{"formula": "glassy Ge54Sb6Te16Se24 (at.%)", "xc": "ML-r2SCAN+rVV10", "remark": "a learned potential made the glass", "modulus of elasticity [GPa]": 36.7}
{"formula": "amorphous Ge54Sb7S17Se22", "xc": "ML-r2SCAN+rVV10", "remark": "a learned potential made the glass", "modulus of elasticity [GPa]": 41.3}